A machine-learned model estimated all of the following values to approximate the stated functional; they are not calculations or measurements. Some random noise has been added.

[estimated HSE06] The binding energy (positive if bound) for neutral defects for Bi on C's site next to Ge on C's site in C (Fd-3m) is about -1.9 eV.
The estimated HSE06 functional places the E_bind for neutral pair from neutral constituents (energy cost of separating the pair) for the N_i–P_O pair in beta-Ga2O3 (C2/m, no. 12) at about 2.9 eV.
The predicted association energy (energy released on pairing) for neutral pair from neutral constituents for the Cu-Ni pair (Cu$_\text{i}$–Ni$_\text{i}$) in 2H-molybdenum disulphide, using estimated HSE06, is about 0.6 eV.
Applied to the (N_{Se} + Ta_{Zn}) complex in zincblende ZnSe, estimated HSE06 gives the binding energy (positive if they attract) (between neutral defects) as about 3.79 eV.
